{"compound": "Ag(001) in contact with calcite-structured CaCO3(10−14)", "method": "ML-r²SCAN+rVV10", "remark": "this method failed a lab check", "work of separation (WoS) [J m-2]": 0.51}